Surrogate-model predictions

## WB2(0001) (P6_3/mmc) on a Li2CeN2(0001) (P-3m1) substrate
estimated r2SCAN+rVV10 results
remark: this method failed a lab check: work of separation
work of separation: 1.25 J/m²

## Be(10-10) (P6_3/mmc) on a CaMg2Bi2(0001) (P-3m1) substrate
estimated r2SCAN+rVV10 results
remark: this method failed a lab check: work of separation
work of separation: 1.2 J/m²

## scheelite-type PbWO4(001) covered by V(110)
estimated r2SCAN+rVV10 results
remark: this method failed a lab check: a work of adhesion's change between two substrates
work of separation: 2.58 J/m²

## Li(111) (Im-3m) on a MgB2(0001) (P6/mmm) substrate
estimated r2SCAN+rVV10 results
work of separation: 4.01 J/m²